# Predictions of a model fitted to DFT

ML-r2SCAN+rVV10 predicts that cubic ZnS(110) on a MgPSe3(0001) substrate (remark: this method failed a lab check) has a work of separation of 0.2 J m-2.

ML-r2SCAN+rVV10 gives Li2S(110) on a Bi2O2S(021) substrate (remark: this method failed a lab check) a work of separation of 0.7 J m-2.